1. Ca2HoTaO6 (R-3, no. 148): ML-DFT (r2SCAN) static εr 32.8
2. Fr3AlF6 (Fm-3m, no. 225): ML-DFT (r2SCAN) static εr 8.0
3. C13H17NO3SSe2 (P-1, no. 2): ML-DFT (r2SCAN) static εr 4.26
4. LiRuO2 (P6_3/mmc, no. 194): ML-DFT (r2SCAN) static εr 22.8
5. Be3Al2Zn3SnTe7 (Pmma): ML-r2SCAN and r2SCAN+rVV10 static εr 10.8
6. Ca2AsPO4 (R-3m, no. 166): ML-r2SCAN+U, with HSE06's ε∞ static εr 11.9
7. Na2AcGaSi4O12 (Pbca, no. 61): ML-DFT (r2SCAN) static εr 8.1
8. KBe2(BO3)F2 (R-3c): ML-DFT (r2SCAN) static εr 4.78